Output of a DFT surrogate for materials that may not exist (not first-principles results):

Within ML-r2SCAN meta-GGA, La4Lu3VIr4PbO22 [#165] is found to have a low-frequency dielectric constant of 32.9. Ba2SrAg3H3S3 [#129] was studied in ML-r2SCAN meta-GGA, where its low-frequency dielectric constant equals 17.1. Ba4P2Te [Fd-3m] was studied in ML-r2SCAN and r2SCAN+rVV10, where its low-frequency dielectric constant equals 9.8. K2SnS3 (potassium trithiostannate) [#12] was studied in ML-r2SCAN and r2SCAN+rVV10, where its low-frequency dielectric constant equals 7.8. NiSb3O6 [#2] was studied in ML-r2SCAN+U and HSE06, where its low-frequency dielectric constant equals 13.1. Ge5O6 [#14] was studied in ML-r2SCAN and r2SCAN+rVV10, where its low-frequency dielectric constant equals 11.9. Within ML-r2SCAN and r2SCAN+rVV10, MgHg2Se2Te [#36] is found to have a low-frequency dielectric constant of 14.9. Within ML-r2SCAN meta-GGA, Y2Cu3BTeO8 [P4/n] is found to have a low-frequency dielectric constant of 15.6. RbCuO2 [#2] was studied in ML-r2SCAN, with HSE06's ε∞, where its low-frequency dielectric constant equals 6.12. Ag3PO4 (silver orthophosphate) [#215] was studied in ML-PBE0, where its low-frequency dielectric constant equals 9.1. In24Sb2O41 [#16] was studied in ML-r2SCAN meta-GGA, where its low-frequency dielectric constant equals 13.8. Within ML-r2SCAN and r2SCAN+rVV10, Ca2GeS4 [#40] is found to have a low-frequency dielectric constant of 11.3. Within ML-r2SCAN meta-GGA, K2WO4 (dipotassium tungstate) [#227] is found to have a low-frequency dielectric constant of 6.09. Rb2VCl4F [#123] was studied in ML-r2SCAN+U and HSE06, where its low-frequency dielectric constant equals 6.23. Within ML-r2SCAN+U and HSE06, Cs3TlMo2(SO4)6 [#147] is found to have a low-frequency dielectric constant of 7.8. KTP-type rubidium titanyl arsenate was studied in ML-r2SCAN meta-GGA, where its low-frequency dielectric constant equals 14.0.